Surrogate-model predictions for possibly hypothetical materials (not calculations)

ML-r²SCAN+rVV10 predicts that Mg4Sb2N (P2/c) has an A_U of 2.43.
ML-DFT-r2SCAN gives SrB3Zn2 (P6/mmm) an A_U of 0.57.
ML-DFT-r2SCAN gives Sc2HgS4 (C2/m) an A_U of 1.60.
ML-DFT-r2SCAN predicts that Y2Ni2Si (P-6m2) has an A_U of 0.66.
ML-DFT-r2SCAN predicts that Mg5Co4Ir (P4/mmm) has an A_U of 1.22.
ML-DFT-r2SCAN predicts that SmPd4Ag5 (P4/mmm) has an A_U of 1.49.
ML-r²SCAN+rVV10 gives C3H6ZnO7P (P-1) an A_U of 2.79.
ML-DFT-r2SCAN predicts that Cu7Ga (R-3m) has an A_U of 1.97.
ML-DFT-r2SCAN predicts that Th2TePb3O12 (I41/a) has an A_U of 0.50.
ML-DFT-r2SCAN predicts that Y3PtO6 (R-3) has an A_U of 0.43.
ML-DFT-r2SCAN predicts that Lu3MoS3 (C2/m) has an A_U of 0.30.
ML-DFT-r2SCAN predicts that HfSb (P63/mmc) has an A_U of 1.65.
ML-DFT-r2SCAN gives V6CoSn (Pm-3) an A_U of 0.239.
ML-DFT-r2SCAN predicts that BaCu2GaP (I4mm) has an A_U of 0.74.
ML-DFT-r2SCAN predicts that NdNiAl (P-62m) has an A_U of 1.01.
ML-DFT-r2SCAN predicts that Ba2Cu6ZnAs (R-3m) has an A_U of 1.68.
ML-DFT-r2SCAN predicts that SrMgSbF (P4/nmm) has an A_U of 0.47.
ML-r²SCAN+U predicts that TaPO4 (Imma) has an A_U of 2.69.
ML-DFT-r2SCAN predicts that Y4Cu5Au3S10 (P4/mmm) has an A_U of 1.43.
ML-DFT-r2SCAN predicts that In6Ni5Ag3Pt4 (Fm-3m) has an A_U of 0.70.
ML-r²SCAN+rVV10 gives CaH3IO6 (R3) an A_U of 0.89.
ML-r²SCAN+rVV10 predicts that W5Se4S6O40 (P4/mmm) has an A_U of 1.65.
ML-r²SCAN+U+rVV10 gives CoGe3O8 (R-3m) an A_U of 10.4.
ML-DFT-r2SCAN gives LaIr3Ga2 (P6/mmm) an A_U of 0.081.